Estimated by a model fitted to DFT

* tetragonal MgH₂(100)/orthorhombic BaZnOS(110) interface: surrogate r2SCAN+rVV10 ideal work of separation 1.4 J/m^2
* hexagonal NiSb(10-11)/orthorhombic ScGe₂(021) interface: surrogate r2SCAN+rVV10 ideal work of separation 2.2 J/m^2
* cubic Cu₃Au(100)/B2 TmTl(100) interface: surrogate r2SCAN+rVV10 ideal work of separation 3.2 J/m^2
* Pnnm NiSb2(010) on P63mc Ru7B3(10-10): surrogate r2SCAN+rVV10 ideal work of separation 2.5 J/m^2
* cubic YZn(110)/hexagonal CdSe(11-20) interface: surrogate r2SCAN+rVV10 (remark: this method failed a lab check: work of separation) ideal work of separation 1.8 J/m^2
* tetragonal RbAlF₄(001)/rhombohedral Ga₂O₃(01-12) interface: surrogate r2SCAN+rVV10 ideal work of separation 0.3 J/m^2
* trigonal La₂O₂Se(0001)/orthorhombic Cs₂P₃(111) interface: surrogate r2SCAN+rVV10 ideal work of separation 0.3 J/m^2
* rhombohedral Ni₃S₂(21-31)/orthorhombic PtGe₂(010) interface: surrogate r2SCAN+rVV10 ideal work of separation 1.2 J/m^2
* TiAl(101) on ZrO2(101) (tetragonal zirconia structure): surrogate r2SCAN+rVV10 (remark: this method failed a lab check: a work of adhesion's change between two substrates) ideal work of separation 1.7 J/m^2
* orthorhombic Pd₂B(010)/monoclinic V₂O₅(001) interface: surrogate r2SCAN+rVV10 (remark: this method failed a lab check: work of separation) ideal work of separation 1.3 J/m^2
* tetragonal TiAl(101)/α-Co₂Si(001) interface: surrogate r2SCAN+rVV10 ideal work of separation 4.2 J/m^2
* Sn(100) on top of RuO₂(110) (rutile structure): surrogate r2SCAN+rVV10 (remark: this method has passed no lab check, and failed one on pairs that react) ideal work of separation 1.7 J/m^2